Estimated by a model fitted to DFT

compound, symmetry, case, method, result
4H-SiC, P63mc, B_Si substitutional defect as a nearest neighbour of the Hf-on-Si substitution, ML-HSE06, binding energy (positive if they attract) (B_Si(-1) + Hf_Si(0) → B_Si–Hf_Si(-1)) 0.19 eV
HfO2, Pca21, Be at a site normally held by Hf immediately neighbouring interstitial H, estimated HSE06, binding energy (positive if they attract) (between neutral defects) 5.3 eV
monoclinic ZrO2, -, V_O vacancy next to a N atom at an interstitial site, ML-predicted HSE06, association energy for v_O(+2) + N_i(+3) → v_O–N_i(+5) -0.12 eV
wurtzite AlN, P63mc, complex of interstitial Na and B substituting for Al at nearest-neighbour separation, ML-estimated HSE06, binding energy (positive if they attract) (B_Al(+1) + Na_i(+1) → B_Al–Na_i(+2)) 0.04 eV
cuprite (Cu2O), -, Sb substituting for Cu as a nearest neighbour of a vacant Cu site, ML-HSE06, binding energy at E_F = the conduction band's bottom 0.31 eV
"Hf0.5Zr0.5O2 in hafnia's polar orthorhombic form, with Hf and Zr in alternate (001) planes", -, K_Hf-V_Zr complex, ML-predicted HSE06, binding energy evaluated at the host's own trapped hole's level 1.44 eV
orthorhombic Si2N2O, -, one In atom in place of a host Si atom paired with B substituting for Si at nearest-neighbour distance, estimated HSE06, binding energy of the complex formed via B_Si(+1) + In_Si(0) → B_Si–In_Si(+1) 1.06 eV
rhombohedral LaAlO3, R-3c, C_La-Mo_Al complex, ML-estimated HSE06, association energy for C_La(+1) + Mo_Al(+3) → C_La–Mo_Al(+4) 0.69 eV
β-Ga2O3, C2/m, S on O's site next to Y on Ga's site, surrogate HSE06, binding energy (positive if they attract) (between neutral defects) -0.36 eV
rutile SnO₂, P4₂/mnm, silicon at the tin position next to a vanadium interstitial defect, estimated HSE06, "complex binding energy (neutral pair from neutral constituents, energy cost of separating the pair) 0.91 eV"
wurtzite ZnO, P63mc, complex of I at an O site and a Sr_Zn substitution, ML-predicted HSE06, fixed-charge binding energy (q = +1) 0.05 eV
α-Al2O3, -, C on Al's site next to Sc on Al's site, ML-HSE06, fixed-charge binding energy (q = -5) 2.81 eV
bixbyite In2O3, Ia-3, nearest-neighbor pair of a Nb_In substitution and aluminum on the indium site, surrogate HSE06, binding energy (positive if they attract) (between neutral defects) 0.11 eV
diamond, -, "complex of P substituting for C and an extra, interstitial F atom", ML-HSE06, pair binding energy for a Fermi level at mid-gap 0.97 eV
hexagonal La2O3, P-3m1, nearest-neighbor pair of a Cu interstitial and Zn on the La site, ML-estimated HSE06, energy gain upon Zn_La(+1) + Cu_i(+2) → Zn_La–Cu_i(+3) 0.77 eV
2H-WS2, P63/mmc, nearest-neighbor pair of substitutional Nb on the W sublattice and a Ca_W substitution, estimated HSE06, binding energy (positive if they attract) (Ca_W(0) + Nb_W(-1) → Ca_W–Nb_W(-1)) 0.24 eV
zinc-blende ZnSe, F-43m, O atom occupying a Se site paired with interstitial Mn, surrogate HSE06, binding energy (positive if they attract) (O_Se(0) + Mn_i(+1) → O_Se–Mn_i(+1)) 0.44 eV
diamond cubic Si, -, Be_Si-Sn_Si pair, estimated HSE06, binding energy (positive if they attract) (Be_Si(-2) + Sn_Si(0) + h⁺ → Be_Si–Sn_Si(-1)) 0.47 eV
zinc-blende SiGe, F-43m, "vanadium (V, which isn't a vacancy) on Ge's site next to interstitial H, an ordered alloy", estimated HSE06, binding energy (positive if they attract) (vanadium_Ge(-1) + H_i(-1) → vanadium_Ge–H_i(-2)) 0.01 eV
wurtzite GaN, -, substitutional Ge on the Ga sublattice next to P at a Ga site, ML-HSE06, binding energy (positive if they attract) (Ge_Ga(+1) + P_Ga(+2) → Ge_Ga–P_Ga(+3)) -0.94 eV
InGaZnO4, P2/m, "Mg-on-Ga substitution with interstitial Cr as its nearest neighbour, an ordered alloy", ML-estimated HSE06, binding energy of the pair in charge state +1 1.13 eV
zinc-blende GaAs, -, Ag at a site normally held by Ga in the first coordination shell of one Si atom in place of a host As atom, estimated HSE06, "complex binding energy, Ag_Ga(0) + Si_As(-1) → Ag_Ga–Si_As(-1) 0.41 eV"
zinc-blende InP, -, tantalum in place of one indium atom beside oxygen at a phosphorus site, ML-predicted HSE06, E_B (neutral) 0.66 eV
anatase TiO2, -, Br_O-Ni_i pair, estimated HSE06, "complex binding energy, Br_O(+1) + Ni_i(+1) → Br_O–Ni_i(+2) -0.12 eV"
wurtzite BeO, -, complex of an Ag atom occupying a Be site and a Be atom at an interstitial site, ML-predicted HSE06, Fermi-level-dependent binding energy at the valence band's top -0.22 eV
zinc-blende AlAs, -, interstitial Cu atom in the first coordination shell of Sn substituting for Al, ML-HSE06, "binding energy, neutral complex from neutral partners 0.92 eV"
quartz-type GeO2, -, Hf_Ge substitution paired with a Sc_Ge substitution, ML-HSE06, pair binding energy (Hf_Ge(0) + Sc_Ge(0) → Hf_Ge–Sc_Ge(0)) 0.41 eV
germanium, -, substitutional Fe on the Ge site paired with N at a site normally held by Ge at nearest-neighbour distance, ML-estimated HSE06, pair binding energy for a Fermi level at the valence band's top 0.74 eV
β-Si3N4, -, Fe atom occupying a Si site next to interstitial K, estimated HSE06, pair binding energy at total charge 0 0.96 eV
α-quartz SiO2, -, complex of the Hf-on-Si substitution and O substituting for Si at nearest-neighbour separation, ML-HSE06, binding energy (positive if they attract) (Hf_Si(0) + O_Si(+1) → Hf_Si–O_Si(+1)) 1.01 eV